Machine-learning estimates, not calculations

Task: estimate the surrogate HSE06 result for Al on Hf's site next to Ni on Hf's site in baddeleyite-type HfO2 (remark: shallow levels aren't counted).
Answer: energy of the -1/-2 transition below the conduction band bottom 3.77 eV

Task: estimate the surrogate HSE06 result for Mn on Ga's site next to Sb on Ga's site in monoclinic Ga2O3 (remark: shallow levels aren't counted).
Answer: +1/-1 transition level relative to the CBM (downward) 0.39 eV

Task: estimate the estimated HSE06 result for a complex of carbon on the oxygen site and a nitrogen atom occupying an oxygen site in hexagonal La2O3 (remark: shallow levels aren't counted).
Answer: transition level below conduction band (+1/-1) 1.76 eV

Q: What does surrogate HSE06 give for Lu substituting for Al directly beside Al substituting for N in wurtzite AlN (space group P63mc) (remark: shallow levels aren't counted)?
A: The +3/+2 level below the conduction band minimum is 3.62 eV.